Neural-network predictions for real and hypothetical materials (not calculations).

Calculations on the (001) surface of RuAs3 in P-1 (from the bulk band edges) with ML-HSE06 yield a valence band maximum below the vacuum level of 5.4 eV.

Calculations on a-Sn$_{23.3}$Ga$_{5.5}$Zr$_{5.5}$O$_{65.8}$ with ML-r²SCAN+rVV10 (remark: a learned potential made the glass) yield a volumetric mass density of 6.2 g/cm³.

Calculations on BiIn2O3F3 in P21212 with ML-r²SCAN+rVV10 yield a G of 42 GPa.

Calculations on Cl on O's site in Y12TiO20 in I23 (in the growth that favours it most) with ML-r²SCAN with HSE06 band edges (remark: further charges may be stable) yield a defect formation energy with EF halfway between the VBM and CBM of 0.2 eV.